Estimates for ideal, clean interfaces

crystal	functional	remark	work of separation W_sep [J/m²]
Pm-3m NdZn(100) deposited on I-42d copper gallium sulfide (110)	estimated r2SCAN+rVV10	this method failed a lab check: work of separation	2.08
Fm-3m lithium telluride (111) deposited on F-43m indium phosphide (110)	estimated r2SCAN+rVV10	-	0.46
P43212 zinc diphosphide (001) deposited on Pm-3m cesium lead fluoride (110)	estimated r2SCAN+rVV10	-	0.48
P-3m1 zirconium disulfide (0001) deposited on R-3m bismuth telluride (0001)	estimated r2SCAN+rVV10	-	0.23
Pm-3m YPt3(100) deposited on Fm-3m lithium antimonide (100)	estimated r2SCAN+rVV10	this method failed a lab check: work of separation	2.76
Pm-3m FeNi3(100) on Cmcm MgTi2O5(110)	estimated r2SCAN+rVV10	this method failed a lab check: work of separation	1.7
P63/mmc beryllium(0001) deposited on C2/m Nb6C5(11-1)	estimated r2SCAN+rVV10	-	3.29
P63/mmc Ti2AlC(0001) deposited on P42/mnm ruthenium dioxide (100)	estimated r2SCAN+rVV10	-	5.5
I41/amd tungsten monoboride (001) deposited on P42/mnm iridium oxide (100)	estimated r2SCAN+rVV10	-	3.13
nickel monoaluminide (110) on zirconia(101) (tetragonal zirconia structure)	estimated r2SCAN+rVV10	this method failed a lab check: a work of adhesion's change between two substrates	0.98
P63/mmc zinc(0001) deposited on P-421c Pd4Se(001)	estimated r2SCAN+rVV10	-	3.32
P63/mmc potassium antimonide (10-10) deposited on Pnma antimony trisulfide (100)	estimated r2SCAN+rVV10	-	0.5
Fd-3m YNi2(111) deposited on Pm-3m AuZn(111)	estimated r2SCAN+rVV10	-	3.37
C2/c GdNbO4(110) on P42/mnm CoF2(100)	estimated r2SCAN+rVV10	-	1.29
Pnma Sb2S3(100) on P-43m Cu3TaS4(110)	estimated r2SCAN+rVV10	-	0.46
Pm-3m TmMg(100) deposited on Fm-3m zirconium nitride (100)	estimated r2SCAN+rVV10	-	2.19
Cmcm titanium disilicide (001) deposited on Pnma strontium hafnate (001)	estimated r2SCAN+rVV10	this method failed a lab check: work of separation	1.7
Pnma IrGe(001) deposited on P-421c Pd4Se(100)	estimated r2SCAN+rVV10	-	3.43
P63/mmc Nb4AlC3(0001) on P6/mmm SrAg5(0001)	estimated r2SCAN+rVV10	-	2.77
P63/mmc Pt2B(0001) on R-3m Sb2Te3(0001)	estimated r2SCAN+rVV10	this method failed a lab check: work of separation	1.18
yttrium(0001) on magnesium fluoride (101) (rutile structure)	estimated r2SCAN+rVV10	this method failed a lab check: a work of adhesion's change between two substrates	0.9
Fm-3m palladium(111) deposited on P21/c molybdenum dioxide (010)	estimated r2SCAN+rVV10	-	1.75
Immm Sr2PdO3(001) deposited on F-43m aluminum phosphide (111)A	estimated r2SCAN+rVV10	-	1.6
Cmmm Ta5B6(010) deposited on P63/mmc Pt2Si3(0001)	estimated r2SCAN+rVV10	-	4.06